Values estimated by a neural network

Y0.89Al0.06Mg0.05O0.633N0.561 glass by ML-r²SCAN (remark: a learned potential made the glass) -> static dielectric constant 20.4
Ti13Te87 glass by ML-r²SCAN (remark: a learned potential made the glass) -> static dielectric constant 34.5
(Al2O3)0.307(ZrO2)0.471(HfO2)0.222 glass by ML-r²SCAN (remark: a learned potential made the glass) -> static dielectric constant 15.9
(Al2O3)0.496(Ta2O5)0.243(ZrO2)0.261 glass by ML-r²SCAN (remark: a learned potential made the glass) -> static dielectric constant 13.4